According to ML-r²SCAN and HSE06, Cu2AsPO7 [Cm] has a magnitude of d_h of 3.64 pC/N. At the ML-r2SCAN meta-GGA level, Mg2TiSiO6 [R3] shows a magnitude of d_h of 3.58 pC/N. At the ML-r²SCAN+rVV10 and r²SCAN level, C24H20BK [I-42m] shows a magnitude of d_h of 0.00 pC/N. According to ML-r2SCAN meta-GGA, common salt [P63mc] has a magnitude of d_h of 3.62 pC/N.